Estimates for ideal, clean interfaces

Within ML-estimated r2SCAN+rVV10, silver(100)/NiMnSb(111) is found to have a separation work of 2.27 J/m².

Within ML-estimated r2SCAN+rVV10, copper(111)/TmTl(100) is found to have a separation work of 2.8 J/m².